# Predictions of a model fitted to DFT for known or invented materials (not simulated directly)

When barium lanthanum gallium nitride (BaLa2Ga2N4) (space group Cm, no. 8) is calculated with ML-r2SCAN + spin-orbit coupling, the r2SCAN gap with the coupling is 0.93 eV. When C34H32N4O8Ag2 (space group Pm) is calculated with ML-r2SCAN + spin-orbit coupling, the r2SCAN gap with the coupling is 2.10 eV.